A fitted model's guesses for real and hypothetical materials (not simulated directly).

At the ML-r2SCAN+rVV10 level, the Pt(111)/RuSi(110) (caesium chloride type) interface (remark: this method failed a lab check) shows an ideal work of separation (W<sub>sep</sub>) of 4.24 J/m2.
At the ML-r2SCAN+rVV10 level, the W(110)/Zr-terminated ZrB<sub>2</sub>(0001) (aluminium diboride type) interface (remark: this method failed a lab check) shows an ideal work of separation (W<sub>sep</sub>) of 5.08 J/m2.
According to ML-r2SCAN+rVV10, the Pd(111)/Si-terminated Ti<sub>3</sub>SiC<sub>2</sub>(0001) (312 MAX type) interface (remark: this method failed a lab check) has an ideal work of separation (W<sub>sep</sub>) of 4.52 J/m2.
At the ML-r2SCAN+rVV10 level, the Bi(0001)/ZnTiO<sub>3</sub>(10−14) (ilmenite type) interface (remark: this method failed a lab check) shows an ideal work of separation (W<sub>sep</sub>) of 0.37 J/m2.
At the ML-r2SCAN+rVV10 level, the Ag(111)/W<sub>2</sub>C(111) (ζ-Fe2N type) interface (remark: this method failed a lab check) shows an ideal work of separation (W<sub>sep</sub>) of 2.42 J/m2.
According to ML-r2SCAN+rVV10, the Pb(001)/HfN(001) (rock salt type) interface (remark: this method failed a lab check) has an ideal work of separation (W<sub>sep</sub>) of 1.39 J/m2.
According to ML-r2SCAN+rVV10, the Mo(110)/NbSi<sub>2</sub>(11−21) (C40 type) interface (remark: this method failed a lab check) has an ideal work of separation (W<sub>sep</sub>) of 4.51 J/m2.
According to ML-r2SCAN+rVV10, Ag(001) on RuO2(101) (rutile structure) (remark: this method failed a lab check) has an ideal work of separation (W<sub>sep</sub>) of 1.37 J/m2.